compound; symmetry; case; theory; remark; result
Ba3ScAlP4; P-1; at 300 K; ML-r2SCAN+rVV10; -; isotope-pure lattice thermal conductivity (LTC) 1.64 W/m-K
TaN(100) [Fm-3m] on a LiTa3O8(110) [C2/c] substrate; -; -; ML-r2SCAN+rVV10; this method failed a lab check; interfacial work of separation 1.69 J/m²
junction between Sr0.5Pb0.5SnO3 and SrSn0.25Ti0.75O3 on NaTa0.75Nb0.25O3(001); -; -; an ML model of a dielectric-dependent hybrid + SOC; this method failed a lab check; CBO (second layer relative to the first layer) -0.30 eV
B6P(10-11) [R-3m] deposited on MoO3(100) [Pnma]; -; -; ML-r2SCAN+rVV10 with HSE06 band edges; -; VBO (film relative to the substrate) 1.45 eV
SrZnSiO4; Pnma; -; ML-DFT (r2SCAN); -; compression modulus 95 GPa
junction between β-Al1.25In0.5Ga0.25O3 and β-Al0.5In0.25Ga1.25O3 on β-Al0.5In0.25Ga1.25O3(001); -; -; an ML model of a dielectric-dependent hybrid + SOC; this method failed a lab check; VBO (first layer relative to the second layer) -0.20 eV
junction between GaAsSb (50% Sb) and InGaAs (37.5% In) on AlAs0.8125Sb0.1875(001); -; -; ML-HSE06 + SOC; this method failed a lab check; CBO (second layer relative to the first layer) -0.50 eV
Zn(0001)/orthorhombic perovskite-type YAlO3(010); -; -; ML-r2SCAN+rVV10 with HSE06 band edges; -; Ec − EF at the interface 3.48 eV